Output of a DFT surrogate for real and hypothetical materials:

Calculations on orthorhombic europium tungsten oxide (Eu2WO6) (#19) with ML-HSE06 hybrid DFT yield an ε∞ of 4.29.
Calculations on orthorhombic LaSbS3 (#62) with ML-r2SCAN meta-GGA yield an ε∞ of 9.2.
Calculations on hexagonal strontium cobalt technetium oxide (Sr2CoTcO6) (#194) with ML-r2SCAN+U and HSE06 yield an ε∞ of 6.31.
With ML-r2SCAN meta-GGA, we obtain for monoclinic strontium palladium phosphide (SrPd4P6) (#15) an ε∞ of 20.5.
With ML-r2SCAN meta-GGA, we obtain for orthorhombic strontium gallium telluride (SrGa2Te4) (#63) a r2SCAN high-frequency relative permittivity of 8.5.
Calculations on rhombohedral rhodium tungsten oxide (Rh6WO12) (#148) with ML-HSE06 hybrid DFT yield an ε∞ of 8.8.
Calculations on monoclinic hafnium manganese fluoride (HfMnF6) (#13) with ML-HSE06 hybrid DFT yield an ε∞ of 2.18.
With ML-r2SCAN meta-GGA, we obtain for La2(CN2)3 (C2/m) an ε∞ of 4.15.